Estimates, from a fitted model

Columns: ML-estimated a lattice parameter [Å]; ML-estimated highest zone-centre phonon frequency [cm⁻¹]; ML-estimated Debye θ [K]
Rb3H3Ni (P42/mnm) is 7.17 1262 169
Al$_{12}$Sc$_{3}$Ce (Pm$\bar{3}$m) is 4.503 349 493
Pd$_{3}$Al$_{2}$Sr (P6/mmm) is 5.757 314 324
Nd$_{3}$Ge$_{13}$Co$_{4}$ (Pm$\bar{3}$n) is 7.02 292 342
Ca2Ce3F3O (R3) is 5.147 355 280
Sr$_{2}$Mn$_{3}$N$_{2}$O$_{2}$ (I4/mmm) is 3.804 607 365
InTaPb$_{2}$O$_{6}$ (Pm$\bar{3}$m) is 5.029 762 317
Sr3Fe2V6H6O18 (R-3) is 7.20 1626 419